# ML estimates for known or invented materials

When P7Rh12Sc2 (P-6) is calculated with ML-DFT-r2SCAN, the interband contribution to ε_2 at 1 eV is 28.9.